Calculated results with some random noise added

{"formula": "polar orthorhombic HfO2", "case": "H interstitial paired with the O_i defect at nearest-neighbour distance", "xc": "approximate HSE06", "charge-neutral pair binding energy [eV]": 3.52}
{"formula": "wurtzite GaN", "case": "complex of an Al atom occupying a Ga site and F on the N site", "xc": "approximate HSE06", "pair binding energy for a Fermi level at the valence band's top [eV]": 0.36}
{"formula": "Hf0.5Zr0.5O2 in hafnia's polar orthorhombic form, with Hf and Zr in alternate (001) planes", "case": "nearest-neighbour pair of the Sr-on-Hf substitution and the Al_Zr substitutional defect", "xc": "approximate HSE06", "remark": "the host may rearrange around Al_Zr–Sr_Hf(0)", "binding energy associated with Al_Zr(0) + Sr_Hf(0) → Al_Zr–Sr_Hf(0) [eV]": 0.97}